amorphous SiO<sub>2</sub>/HfO<sub>2</sub> gate stack with 75% W–25% Ag oxide dipole layer by ML-r2SCAN meta-GGA (remark: a learned potential made the glass; this method failed a lab check; the HfO2 is largely crystalline) -> threshold shift -0.519 V
amorphous SiO<sub>2</sub>/HfO<sub>2</sub> gate stack with 75% Ce–25% Ca oxide dipole layer by ML-r2SCAN meta-GGA (remark: a learned potential made the glass; this method failed a lab check; the HfO2 is largely crystalline) -> threshold shift -0.546 V
amorphous SiO<sub>2</sub>/HfO<sub>2</sub> gate stack with 50% Eu–50% Rb oxide dipole layer by ML-r2SCAN meta-GGA (remark: a learned potential made the glass; this method failed a lab check; the HfO2 is largely crystalline) -> threshold shift -1.302 V
amorphous SiO<sub>2</sub>/HfO<sub>2</sub> gate stack with 75% W–25% Ba oxide dipole layer by ML-r2SCAN meta-GGA (remark: a learned potential made the glass; this method failed a lab check; the HfO2 is largely crystalline) -> threshold shift -0.631 V
amorphous SiO<sub>2</sub>/HfO<sub>2</sub> gate stack with 75% Lu–25% Mg oxide dipole layer by ML-r2SCAN meta-GGA (remark: a learned potential made the glass; this method failed a lab check; the HfO2 is largely crystalline) -> threshold shift -0.264 V
amorphous SiO<sub>2</sub>/HfO<sub>2</sub> gate stack with 50% Ba–50% Sc oxide dipole layer by ML-r2SCAN meta-GGA (remark: a learned potential made the glass; this method failed a lab check; the HfO2 is largely crystalline) -> threshold shift -0.869 V
amorphous SiO2/HfO2 with an oxide layer of 50% B and 50% Mg by ML-r2SCAN meta-GGA (remark: a learned potential made the glass; this method failed a lab check; the HfO2 is largely crystalline) -> threshold shift -0.281 V
amorphous SiO<sub>2</sub>/HfO<sub>2</sub> gate stack with 50% Ho–50% Tl oxide dipole layer by ML-r2SCAN meta-GGA (remark: a learned potential made the glass; this method failed a lab check; the HfO2 is largely crystalline) -> threshold shift -0.776 V
amorphous SiO<sub>2</sub>/HfO<sub>2</sub> gate stack with 75% B–25% Y oxide dipole layer by ML-r2SCAN meta-GGA (remark: a learned potential made the glass; this method failed a lab check; the HfO2 is largely crystalline) -> threshold shift -0.229 V
amorphous SiO<sub>2</sub>/HfO<sub>2</sub> gate stack with 75% Sr–25% Gd oxide dipole layer by ML-r2SCAN meta-GGA (remark: a learned potential made the glass; this method failed a lab check; the HfO2 is largely crystalline) -> threshold shift -1.007 V
amorphous SiO<sub>2</sub>/HfO<sub>2</sub> gate stack with 50% Ta–50% Nb oxide dipole layer by ML-r2SCAN meta-GGA (remark: a learned potential made the glass; this method failed a lab check; the HfO2 is largely crystalline) -> threshold shift -0.222 V
amorphous SiO2/HfO2 with an oxide layer of 50% Ca and 50% Zr, at 10.9×10¹⁴ cations/cm² by ML-r2SCAN meta-GGA (remark: a learned potential made the glass; this method failed a lab check; the HfO2 is largely crystalline) -> threshold shift -0.494 V
amorphous SiO<sub>2</sub>/HfO<sub>2</sub> interface with 3.6×10¹⁴ cations per cm² (50% Be, 50% V) added as an oxide layer by ML-r2SCAN meta-GGA (remark: a learned potential made the glass; this method failed a lab check; the HfO2 is largely crystalline) -> threshold shift -0.007 V
amorphous SiO2/HfO2 with an oxide layer of 75% Nb and 25% Zr by ML-r2SCAN meta-GGA (remark: a learned potential made the glass; this method failed a lab check; the HfO2 is largely crystalline) -> threshold shift -0.163 V
amorphous SiO2/HfO2 with an oxide layer of Tm, at 10.9×10¹⁴ cations/cm² by ML-r2SCAN meta-GGA (remark: a learned potential made the glass; this method failed a lab check; the HfO2 is largely crystalline) -> threshold shift -0.244 V
amorphous SiO<sub>2</sub>/HfO<sub>2</sub> gate stack with 50% Sc–50% W oxide dipole layer by ML-r2SCAN meta-GGA (remark: a learned potential made the glass; this method failed a lab check; the HfO2 is largely crystalline) -> threshold shift -0.140 V